Approximate values from a learned model for known or invented materials (not calculations).

(20-1) monoclinic K3Cs3B2Se3S3 surface (space group C2/m, No. 12) by ML-r²SCAN -> surface energy γ 0.21 J m⁻²
tetragonal Ba5Si2Sb (space group I4/mcm, No. 140) by ML-r²SCAN -> formation energy from the elements -0.74 eV/atom